Estimates for ideal, clean interfaces

Formula, Method, Remark, Work of separation [J/m²]
Pr2O3(110) [Ia-3] grown on OsSb2(110) [Pnnm], ML-predicted r²SCAN+rVV10, -, 1
AgCuS(001) [Cmcm] grown on BiI3(0001) [R-3], ML-predicted r²SCAN+rVV10, -, 0.3
TbZn(100) [Pm-3m] grown on ScGe(010) [Cmcm], ML-predicted r²SCAN+rVV10, -, 2.2
Cr(100) [Im-3m] grown on Ga(111) [Cmce], ML-predicted r²SCAN+rVV10, -, 3.1
P63/mcm Hf5Ge3(0001) on I4/mmm La2O2Te(101), ML-predicted r²SCAN+rVV10, this method failed a lab check: work of separation, 1.6
HfTe2(0001) [P-3m1] grown on InSe(0001) [R3m], ML-predicted r²SCAN+rVV10, this method failed a lab check: work of separation, 0.3
AuSn(0001) [P6_3/mmc] grown on V(110) [Im-3m], ML-predicted r²SCAN+rVV10, -, 3.3
In(001) [I4/mmm] grown on PrN(100) [Fm-3m], ML-predicted r²SCAN+rVV10, this method failed a lab check: work of separation, 0.8
Ta3AlC2(0001) [P6_3/mmc] grown on Y5Si3(0001) [P6_3/mcm], ML-predicted r²SCAN+rVV10, -, 3.6
TiSi2(001) [Fddd] grown on CuAl(001) [C2/m], ML-predicted r²SCAN+rVV10, -, 2.9
InP(110) [F-43m] grown on Bi2O2Te(112) [I4/mmm], ML-predicted r²SCAN+rVV10, -, 0.7
TaB2(10-11) [P6/mmm] grown on RbTbSe2(11-20) [R-3m], ML-predicted r²SCAN+rVV10, this method failed a lab check: work of separation, 0.9
CdS(10-10) [P6_3mc] grown on PbI2(0001) [P6_3mc] [4H polytype], ML-predicted r²SCAN+rVV10, -, 0.2
Ti8C5(0001) [R-3m] grown on Cu2O(111) [Pn-3m], ML-predicted r²SCAN+rVV10, this method failed a lab check: work of separation, 5.5
Cu(111) on top of AlN(11−20), ML-predicted r²SCAN+rVV10, this method failed its lab check, 1.8
MoSe2(0001) [P6_3/mmc] grown on Sr3V2O8(0001) [R-3m], ML-predicted r²SCAN+rVV10, -, 0.4
Pt(111) on MoB(110) (α-MoB structure), ML-predicted r²SCAN+rVV10, "this method has passed no lab check, and failed one on pairs that react", 4.3
Fe4N(100) [Pm-3m] grown on Cu2ZnGeTe4(001) [I-4], ML-predicted r²SCAN+rVV10, this method failed a lab check: work of separation, 2.4
CoAl(110) [Pm-3m] grown on CaSnO3(100) [Pnma], ML-predicted r²SCAN+rVV10, this method failed a lab check: work of separation, 2.4
K(110) on top of Sn-terminated SrSnO3(010), ML-predicted r²SCAN+rVV10, this method failed a lab check: a work of adhesion's change between two substrates, 1.6
RuAl(100) [Pm-3m] grown on YH2(110) [Fm-3m], ML-predicted r²SCAN+rVV10, -, 3.3
Y2BiO2(101) [I4/mmm] grown on TaB2(10-11) [P6/mmm], ML-predicted r²SCAN+rVV10, -, 1.4
CuPd(110) on top of MoB(112), ML-predicted r²SCAN+rVV10, "this method has passed no lab check, and failed one on pairs that react", 3.9
YSi2(11-20) [P6/mmm] grown on ZrRh3(110) [Pm-3m], ML-predicted r²SCAN+rVV10, -, 4.2
AlGaAs2(100) [P-4m2] [zincblende (110)] grown on Gd2Ti2O7(110) [Fd-3m], ML-predicted r²SCAN+rVV10, -, 0.8
Mg(10-10) [P6_3/mmc] grown on Si(111) [Fd-3m], ML-predicted r²SCAN+rVV10, this method failed a lab check: work of separation, 2
Y2C(10-14) [R-3m] grown on BaO2(001) [I4/mmm], ML-predicted r²SCAN+rVV10, this method failed a lab check: work of separation, 4.7
Cr3C(010) [Pnma] grown on Se(10-10) [P3_121], ML-predicted r²SCAN+rVV10, this method failed a lab check: work of separation, 4.2
Cmcm La3TaO7(100) on I41/a CaMoO4(001), ML-predicted r²SCAN+rVV10, -, 0.7
Ag2F(10-10) [P-3m1] grown on CoPt(100) [P4/mmm], ML-predicted r²SCAN+rVV10, -, 2.2
TaSb2(10-1) [C2/m] grown on BaTe2(100) [I4/mcm], ML-predicted r²SCAN+rVV10, this method failed a lab check: work of separation, 0.6
MgAu(111) [Pm-3m] grown on GaAs(110) [F-43m], ML-predicted r²SCAN+rVV10, this method failed a lab check: work of separation, 1.1